Estimates, from a fitted model

Ga5O8 (ML-estimated workfunction: 3.30 electronvolts)
The ML-estimated dielectric constant shown by Ba4ErB3O10 is 12.6.
Yes — the room-temperature ML-estimated band-gap energy of HfI2O9 is 2.77 electron volts.
The ML-estimated energy gap associated with orthorhombic NdInSe3 [Cmcm] is 1.0 eV.
Exercise 4. Use the fact that the ML-estimated lattice thermal conductivity of OReS is 30.2 W/(m K).
ZnF has an ML-estimated T_m of 1000 kelvin.
Hint: SrPO3 has an ML-estimated tensile modulus of 98 gigapascals.
tetragonal TaSb3 (I4/mmm) has an ML-estimated enthalpy of formation of -0.16 eV/atom at room temperature.